Formula; Symmetry; System; Method; Remark; Result
BiMnRhO6; P4_2nm, tetragonal; -; ML-r2SCAN+U; -; plasma energy ħω_p 0.8 eV
NiIrPt2; P4/mmm, tetragonal; -; ML-r2SCAN meta-GGA; -; plasma energy ħω_p 6.3 eV
Al4V9P3O2; Fm-3m, cubic; -; ML-r2SCAN meta-GGA; -; bulk modulus K 157 GPa
ZnAl2SeS3; P1, triclinic; sulfur vacancy migration, ion charge: -2, path: the easiest; ML-HSE06 on a learned potential's paths; -; activation barrier for hopping 1.4 eV
Sc3IrCu2; P4/mmm, tetragonal; -; ML-r2SCAN meta-GGA; -; plasma energy ħω_p 4.8 eV
amorphous GaGeSeS (atomic ratio Ga:Ge:Se:S = 10:13:53:24); -; -; ML-HSE06 hybrid DFT; a learned potential made the glass; predicted bandgap without tail states 2.2 eV
amorphous Ti22.1Al13.5O64.4; -; -; ML-r2SCAN+rVV10; a learned potential made the glass; ρ 3.7 g/cm3
Pu4Nb3Sb2O24; I222, orthorhombic; -; ML-HSE06 hybrid DFT; -; high-frequency relative permittivity 4.2
Ba3Sr5Ni7Hg14Pt7(110) surface; Fm-3m, cubic; -; ML-RPBE; -; ΔE_O (RPBE) -0.5 eV
LiF (100) [Fm-3m]/CuGaS2 (101) [I-42d] interface; -; -; ML-r2SCAN+rVV10 with HSE06 band edges; -; VBO (LiF − CuGaS2) -4.6 eV
β-AlGaO3/β-In0.5Al1.5O3 interface, coherently strained to (001)-oriented β-Ga2O3; -; -; an ML model of a dielectric-dependent hybrid+SOC; this method failed a lab check; VBO (β-AlGaO3 − β-Al1.5In0.5O3) 0.1 eV
amorphous Co47Ti25B14Ge14; -; -; ML-r2SCAN meta-GGA; a learned potential made the glass; ρ 7.2 g/cm3